These calculated values have been blurred a little, so none is exact

| Crystal | Case | Method | Distance of the +1/0 level below the conduction band [eV] |
|---|---|---|---|
| monoclinic HfO2 | La at a site normally held by Hf immediately neighbouring interstitial H | approximate HSE06 | 5.21 |